Surrogate-model predictions

TaNi<sub>3</sub> (001) [Pmmn]/YPd<sub>3</sub> (100) [Pm-3m] by ML-r2SCAN+rVV10 => interfacial work of separation 3.6 J m⁻²
YMg (110) [Pm-3m]/MgSe<sub>2</sub> (110) [Pa-3] by ML-r2SCAN+rVV10 (remark: this method failed a lab check: work of separation) => interfacial work of separation 2.9 J m⁻²
Li (110) [Im-3m]/HfMo<sub>2</sub> (111) [Fd-3m] by ML-r2SCAN+rVV10 => interfacial work of separation 2.4 J m⁻²
Ag<sub>2</sub>GeS<sub>3</sub> (110) [Cmc2<sub>1</sub>]/SrF<sub>2</sub> (111) [Fm-3m] by ML-r2SCAN+rVV10 => interfacial work of separation 0.4 J m⁻²